Learned estimates of DFT results for known or invented materials:

## Nd2Si2O7 (P41212), (201) surface, from the bulk band edges
ML-DFT-HSE06 results
remark: 4f levels left out
ionization energy: 7.76 eV

## MgSTeZn(0001) (#156), from the bulk band edges
ML-r2SCAN+rVV10 results
ionization energy: 5.70 eV

## CsLiSeO4 (P31c), (10-11) surface, from the bulk band edges
ML-DFT-r2SCAN results
ionization energy: 6.64 eV

## CoO₄Te(100) (#62), from the bulk band edges
ML-DFT-HSE06 results
ionization energy: 7.98 eV

## C₇H₁₃NO₂(001) (#2), from the bulk band edges
ML-DFT-r2SCAN results
ionization energy: 5.45 eV

## AlGeLiSe₄(100) (#82), from the bulk band edges
ML-DFT-HSE06 results
ionization energy: 7.06 eV

## Ag4Sn3GeF24 (Immm), (112) surface, from the bulk band edges
ML-DFT-r2SCAN results
ionization energy: 8.74 eV

## MgSe₂TeZn₂(110) (#36), from the bulk band edges
ML-DFT-HSE06 results
ionization energy: 6.27 eV

## CsSr2Cr2F11 (I4/mmm), (101) surface, from the bulk band edges
ML-r2SCAN+U results
ionization energy: 6.07 eV

## CoF₆Na(112̄3) (#166), from the bulk band edges
ML-DFT-HSE06 results
ionization energy: 10.69 eV

## ZnNiTiO4 (P4122), (001) surface, from the bulk band edges
ML-DFT-HSE06 results
ionization energy: 6.57 eV

## CrLa₂N₅Ta(101) (#4), from the bulk band edges
ML-DFT-r2SCAN results
ionization energy: 3.28 eV

## InSnTe3 (P-31m), (10-11) surface, from the bulk band edges
ML-r2SCAN+rVV10 results
ionization energy: 5.38 eV

## CsS₈Y₅(001) (#12), from the bulk band edges
ML-DFT-r2SCAN results
ionization energy: 4.44 eV

## ScTiO3Cl (C2/m), (001) surface, from the bulk band edges
ML-DFT-r2SCAN results
ionization energy: 8.10 eV

## GeK₂Se₃(001) (#14), from the bulk band edges
ML-r2SCAN+rVV10 results
ionization energy: 4.90 eV

## CsH₂N(110) (#11), from the bulk band edges
ML-DFT-HSE06 results
ionization energy: 3.45 eV

## BaO₃Se(101̄0) (#157), from the bulk band edges
ML-DFT-HSE06 results
ionization energy: 6.23 eV

## Sr3CoScO6 (R-3c), (10-11) surface, from the bulk band edges
ML-r2SCAN+U results
ionization energy: 4.52 eV

## CoPd₇Se₈SnSr₇(101̄) (#1), from the bulk band edges
ML-DFT-HSE06 results
ionization energy: 3.96 eV

## Ba2HfTiAl2O9 (Imm2), (101) surface, from the bulk band edges
ML-DFT-r2SCAN results
ionization energy: 5.52 eV

## Li₄O₆OsRh(101) (#5), from the bulk band edges
ML-DFT-r2SCAN results
ionization energy: 4.67 eV

## Cl₂HgO₂Pb₂(203̄) (#12), from the bulk band edges
ML-DFT-HSE06 results
ionization energy: 6.55 eV

## C₈H₇N₅O₂(001) (#2), from the bulk band edges
ML-DFT-r2SCAN results
ionization energy: 6.10 eV

## InS₃Sc(100) (#62), from the bulk band edges
ML-DFT-HSE06 results
ionization energy: 6.96 eV

## B₆Ba₇O₁₈Zr(011̄5) (#148), from the bulk band edges
ML-DFT-r2SCAN results
ionization energy: 5.15 eV

## O₇P₂RbSc(110) (#14), from the bulk band edges
ML-DFT-HSE06 results
ionization energy: 7.85 eV

## Ca₂Ge₃O₉Sr(010) (#2), from the bulk band edges
ML-DFT-r2SCAN results
ionization energy: 6.80 eV

## Ba₂CaO₆Te(110) (#225), from the bulk band edges
ML-DFT-HSE06 results
ionization energy: 6.86 eV

## Cs₇Mo₃O₁₃(112̄) (#11), from the bulk band edges
ML-r2SCAN+U results
ionization energy: 4.98 eV

## Ga₁₀GeO₂₀Sr₃(101) (#12), from the bulk band edges
ML-DFT-HSE06 results
ionization energy: 7.71 eV

## N₃Sr₂V(011) (#64), from the bulk band edges
ML-DFT-r2SCAN results
ionization energy: 3.12 eV